Neural-network predictions (not calculations):

Within ML-r2SCAN meta-GGA, Co5NbTa4 (P4/mmm, #123) is found to have a color coordinate L* of 76. Within ML-r²SCAN+U, Mn2TiTh2HfO12 (P-1, #2) is found to have a density of states effective mass for electrons of 7 m0. Zn2Li3SbO6 (C2/m, #12) was studied in ML-r²SCAN+U, where its phonon free energy at 298 K equals 37 meV per atom. Ca2Zr11O24 (P1) was studied in ML-r2SCAN meta-GGA, where its maximum shear piezoelectric coefficient d equals 10 pC/N.